Estimates, from a fitted model

Columns: ML-estimated shear modulus μ [GPa]; ML-estimated thermal conductivity k [W/(m K)]
CsBaF3 = 16 1.55
Pm-3m Al3Pd = 55 48.9
Si3SnTe4 = 16 1.34
SrSnTe3 (#62) = 14 0.52
La7P2S4NO6 = 48 2.02
AlTl3F6 = 14 0.80
ZrBi2 = 38 12.0
ZrGe = 75 16.2
Ca3Li2S10Te3 = 16 1.22
CuCo2Sn (#225) = 62 68
CaNi(SiS3)2 = 24 1.95
BaPr2Al2O7 = 100 3.09
CaKF3 = 28 4.44
HfTi2C3 (#164) = 190 33.1
Ba3W2Cl18 = 9 0.76
Zr0.2Hf0.8N0.935 = 170 55
NaCaF3 = 32 3.66
Cmce P0.8As0.2 = 22 15.8
NaIn3ZnSe6 = 15 1.40
NaEuF4 = 30 3.36
AlBW2 = 130 29.1
Ce5Mg4Al4Si10 = 49 2.30
Al2Ni = 55 91
Cs0.92Rb0.08O1.87 = 6.1 0.86